Estimates, from a fitted model

For each compound: ML-estimated modulus of rigidity [gigapascals]; ML-estimated thermal conductivity λ [W/(m K)]; ML-estimated enthalpy of formation from the elements [eV/atom]; ML-estimated bulk modulus [GPa]
Tb2Se3: 34.3 1.4 -2.11 75
CaH2O0.8S1.2: 14.7 5.3 -1.50 26
AlCdCuS3: 26.8 1.6 -0.92 78
CaCl0.16Br1.84 (P-3m1, no. 164): 9.7 1.5 -2.40 19
RbAuS4O14: 11.8 2.3 -1.31 18
Sm0.8Lu0.2: 20.8 8 -0.06 39
Pd0.897Cl0.078Mn1.05Te0.975: 19.1 1.5 -0.53 63
Ti3Si0.78Ge0.22C2: 138 35 -0.90 180
AsAl6: 36.2 32 -0.10 75
NbSb: 70 10 -0.38 130
ZrZnNi2Sb2: 49.3 3.0 -0.60 100
Zr0.89Ni2Sn2.11: 53 19 -0.49 130
NbScV: 29.5 16 -0.02 100
SnN: 64 32 0.06 90
ErGa9Rh3: 57 10 -0.57 120
Cs3TlCl6: 5.2 0.53 -1.75 12